Estimates, from a fitted model

# ML-estimated enthalpy of formation [eV/atom]; ML-estimated bulk modulus [GPa]; ML-estimated Debye temperature [K]
CBr₂, 0.12 9.1 125
CsSr₃SbO₆, -2.62 83 344
P₂SnCu, -0.12 77 303
Tl2S3, -0.24 23.9 142
TiGaCu₂, -0.29 131 351
SiGeS₄, -0.65 26.4 286
EuSe5, -0.79 22.5 158
ErAlTeF₄, -3.42 59 286
CaBeF4, -3.94 63 434
EuBr₂, -2.38 28.8 162
POs₁.₀₆Ru₀.₉₄, -0.31 291 357
Nb₆Si₅, -0.69 198 541
CeZr, -0.08 44.4 174
BaTbH₅, -0.64 45.7 321
La₁.₈₅Y₀.₁₅Zr₂O₇ (Fd3̄m), -3.87 165 515
Nd₂Sm₂AlPd₂, -0.65 60 184
Li₃InF₆, -3.03 52 430
AsIO₂F₈, -1.63 13.1 191
PbI₄, -0.32 10.8 96.7
NI3, 0.35 8.4 102
KReS4, -0.67 16.5 170
Li₃AuSe₂, -1.04 34.8 218
Mn₂.₉Fe₀.₁N₁.₉₅, -0.41 141 504
Si₃As₄ (P6₃/m), -0.12 50.0 301